tetragonal Al2PN (102) (I-42d); ML-r²SCAN; valence band maximum below the vacuum level: 5.6 eV
orthorhombic HgWO4 (021) (Pbcn); ML-r2SCAN+rVV10; valence band maximum below the vacuum level: 7.9 eV
monoclinic Cs3KLa4S8O32 (101) (P21/c); ML-r2SCAN+rVV10; valence band maximum below the vacuum level: 6.6 eV
Be2GeSiN4 (Pc), (010) surface; ML-r²SCAN; valence band maximum below the vacuum level: 6.1 eV